Estimates for ideal, clean interfaces

{"compound": "Tm(0001) with a Hf₃Te₂(001) overlayer", "method": "ML-predicted r2SCAN+rVV10", "W_sep [J m⁻²]": 1.68}